gallium oxide (Ga2O3) (R-3c), Mn_Ga by ML-DFT-HSE06 (remark: further charges may be stable) => E(0/−) - E_VBM 3.26 eV
SrP2 (P21/c), N on P's site by ML-DD-RSH-CAM (remark: further charges may be stable) => E(0/−) - E_VBM 1.52 eV
Sr4Te3Se9 (P21/c), As_Te by ML-DFT-HSE06 (remark: further charges may be stable) => E(0/−) - E_VBM 0.36 eV
CaYCuSeS2 (Cmcm), V_Cu by ML-DFT-HSE06 (remark: further charges may be stable) => E(0/−) - E_VBM 0.08 eV
Zn4ZrN4 (P21/c), Nb_Zr by ML-r²SCAN with HSE06 band edges (remark: further charges may be stable) => E(0/−) - E_VBM 2.22 eV
B2O2S (P21/m), N_O by ML-DFT-HSE06 (remark: further charges may be stable) => E(0/−) - E_VBM 1.44 eV
Sr2CuO2Br (R-3m), N on O's site by ML-r²SCAN with HSE06 band edges (remark: further charges may be stable) => E(0/−) - E_VBM 2.37 eV
beryllium phosphorus nitride (BeP2N4) (P42/n), N_i by ML-DFT-HSE06 (remark: further charges may be stable) => E(0/−) - E_VBM 2.76 eV